Machine-learning estimates, not calculations

When Ru on Si's site next to interstitial Fe in silicon is calculated with ML-HSE06 (remark: shallow levels aren't counted), the +2/+1 ionization level above the VBM is 0.45 eV.
We ran ML-HSE06 on a complex of a V_O vacancy and an extra, interstitial nickel atom in m-ZrO2 (remark: shallow levels aren't counted) and found that its ε(0/-1) referenced to the valence band edge is 4.76 eV.
When a single N interstitial as a nearest neighbour of Ge occupying one Si site in beta-Si3N4 [P63/m] is calculated with estimated HSE06 (remark: shallow levels aren't counted), the E(-1/-3) − E_VBM is 4.06 eV.
We ran surrogate HSE06 on the Ta-on-Hf substitution and the W_Hf substitutional defect on neighbouring sites in monoclinic HfO2 (remark: shallow levels aren't counted) and found that its transition level above valence band (-2/-3) is 5.52 eV.
We ran surrogate HSE06 on a Ni interstitial beside a Na_Ga substitution in hexagonal GaN (remark: shallow levels aren't counted) and found that its thermodynamic charge transition level (-1/-2) from the valence band is 3.01 eV.
We ran estimated HSE06 on Ga substituting for C and a single B atom replacing Si on neighbouring sites in 4H-SiC (remark: shallow levels aren't counted) and found that its thermodynamic charge transition level (0/-1) from the valence band is 1.38 eV.
We ran ML-HSE06 on gallium substituting for indium next to a chlorine interstitial in cubic In2O3 (remark: shallow levels aren't counted) and found that its ε(+2/+1) − E_V is 0.14 eV.
When P in place of one Si atom paired with a Si_i interstitial in α-quartz SiO2 is calculated with estimated HSE06 (remark: shallow levels aren't counted), the ε(0/-1) above the valence band maximum is 5.97 eV.
When the 1NN complex of a single Fe interstitial with Mn at a site normally held by Al in alpha-Al2O3 [R-3c] is calculated with ML-estimated HSE06 (remark: shallow levels aren't counted), the ε(+4/+3) above the valence band maximum is 0.74 eV.
We ran ML-estimated HSE06 on Li on Zn's site next to Ti on Ga's site in InGaZnO4 [P2/m] (an ordered alloy) (remark: shallow levels aren't counted) and found that its E(+1/0) − E_VBM is 0.2 eV.
We ran ML-HSE06 on a complex of a vacancy on the N sublattice and one Mn atom in place of a host Al atom at nearest-neighbour separation in wurtzite AlN (remark: shallow levels aren't counted) and found that its -1/-2 charge-state transition energy above the VBM is 5.11 eV.
We ran estimated HSE06 on the nearest-neighbour pair of Sc occupying one B site and O substituting for N in h-BN [P63/mmc] (remark: shallow levels aren't counted) and found that its 0/-1 charge-state transition energy above the VBM is 5 eV.
When a C_i interstitial next to a Ni_i interstitial in diamond-cubic Ge is calculated with estimated HSE06 (remark: shallow levels aren't counted), the transition level above valence band (0/-1) is 0.65 eV.
We ran estimated HSE06 on a nearest-neighbor pair of N at an O site and Mg at a Si site in sinoite (Si2N2O) (remark: shallow levels aren't counted) and found that its thermodynamic charge transition level (0/-1) from the valence band is 1.95 eV.
We ran ML-predicted HSE06 on the Be interstitial next to the O-on-Se substitution in sphalerite ZnSe (remark: shallow levels aren't counted) and found that its ε(+2/0) referenced to the valence band edge is 1.98 eV.
When the nearest-neighbour pair of a single Cu atom replacing Be and a single S atom replacing O in wurtzite BeO is calculated with estimated HSE06 (remark: shallow levels aren't counted), the ε(+3/+2) − E_V is 0.33 eV.
We ran ML-estimated HSE06 on a Cu_Ga substitution paired with lithium in place of one gallium atom in β-Ga2O3 (remark: shallow levels aren't counted) and found that its transition level above valence band (-2/-3) is 2.6 eV.
We ran estimated HSE06 on a nearest-neighbor pair of a vacancy on the Zn site and F replacing a S atom in zinc-blende ZnS (remark: shallow levels aren't counted) and found that its transition level above valence band (+1/-1) is 0.58 eV.
When the Be_i defect and Na on the Mo sublattice on neighbouring sites in 2H-MoS2 [P63/mmc] is calculated with ML-predicted HSE06 (remark: shallow levels aren't counted), the E(0/-1) − E_VBM is 0.26 eV.
We ran ML-predicted HSE06 on Zr substituting for La directly beside W substituting for La in hexagonal La2O3 [P-3m1] (remark: shallow levels aren't counted) and found that its ε(+3/+2) − E_V is 2.88 eV.
We ran ML-predicted HSE06 on Sc on Sn's site next to a vacancy of O in litharge-type SnO (remark: shallow levels aren't counted) and found that its transition level for +1/-1 relative to the VBM is 0.51 eV.